Estimates from a network trained on simulations.

We ran ML-r2SCAN+rVV10 on Au(111) on Mg-ended KMgF3(001) (cubic perovskite structure) (remark: this method failed a lab check) and found that its work of separation is 0.5 J/m².
We ran ML-r2SCAN+rVV10 on monoclinic La2SnTe4 (C2/m, #12) and found that its mean electron mass is 0.5 m_e.
When amorphous Zr93Sc7 oxynitride with 47% N is calculated with ML-r2SCAN+rVV10 (remark: a learned potential made the glass), the Young's modulus is 151 GPa.
We ran ML-r2SCAN on monoclinic Ti9Fe2Tc3Ru6Pt2 (Pm, #6) and found that its plasma frequency is 2.9 eV.
We ran ML-r2SCAN+rVV10 on tetragonal SrAg2SiS4 (I-42m, #121) and found that its estimated band gap is 1.1 eV.
When CaZnNiF6 (P312) is calculated with ML-HSE06, the estimated band gap is 6.5 eV.
When AlAs0.125Sb0.875/In0.8125Ga0.1875As0.75P0.25 on AlSb(001) is calculated with ML-HSE06 with spin–orbit coupling (remark: this method failed a lab check), the hole barrier from the first layer into the second is 0.0 eV.
When Fe on Ge's site in GeS2 (I41/acd) is calculated with ML-r2SCAN+rVV10 with HSE06 band edges (remark: further charges may be stable), the transition level above valence band (0/-1) is 1.3 eV.
When monoclinic SrLaFeCrO6 (Pc, #7) is calculated with ML-r2SCAN+U (remark: without LO-TO splitting), the top optical phonon is 719 cm-1.
We ran ML-r2SCAN on a neutral Hf vacancy in F17Hf12 (I-43m) (Hf-rich) and found that its defect formation energy is 2.0 eV.
When amorphous Si0.74Ta0.19Y0.07O1.766N0.196 is calculated with ML-r2SCAN (remark: a learned potential made the glass), the formation energy is -2.7 eV/atom.
We ran ML-RPBE on the (010) facet of orthorhombic IrRh (Pnma, #62) and found that its adsorption energy of OH by RPBE is 0.3 eV.
We ran ML-r2SCAN+rVV10 on the Ga(010)–C(111) (diamond structure) interface (remark: this method failed a lab check) and found that its work of separation is 0.8 J/m².
When monoclinic SrOsBr6 (C2/c, #15) is calculated with ML-r2SCAN+rVV10, the hole mass is 5 m_e.
When a film of NdZn(111) (Pm-3m) on GeO2(10-10) (P3_121) is calculated with ML-r2SCAN+rVV10 with HSE06 band edges (remark: this method failed a lab check; 4f levels left out), the electron barrier is 0.6 eV.
We ran ML-r2SCAN on ScAl2P3 (Cmc21) and found that its shear modulus is 31 GPa.
We ran ML-r2SCAN on the (111) facet of monoclinic Sc4Ir2RuC5 (C2/m, #12) and found that its surface energy is 1.6 J/m2.
When PbCd31Se32 (P-43m) is calculated with ML-r2SCAN, the energy of formation is -0.7 eV/atom.
When rhombohedral Ga2(SeO4)3 (R-3, #148) is calculated with ML-r2SCAN, the hole mass is 15 m_e.
We ran ML-r2SCAN+rVV10 on amorphous Si17Sb8S75 (remark: a learned potential made the glass) and found that its formation energy is -0.3 eV/atom.
We ran ML-r2SCAN+rVV10 with HSE06 band edges on a film of KZnF3(100) (Pm-3m) on Cu3AsS4(110) (Pmn2_1) and found that its valence offset (film less substrate) is -2.5 eV.
We ran ML-r2SCAN+rVV10 on the (10-13) facet of trigonal Cs2Se (P-3m1, #164) and found that its surface energy is 0.2 J/m2.
We ran ML-r2SCAN+rVV10 on the (0001) facet of rhombohedral RbGdS2 (R-3m, #166) (from the bulk band edges) and found that its ionization energy is 1.9 eV.
When the Al–Zn antisite pair in hexagonal ZnAl3 (P6_3/mmc, #194) (charge: 0) is calculated with ML-r2SCAN, the energy to exchange two nearby atoms is 0.1 eV.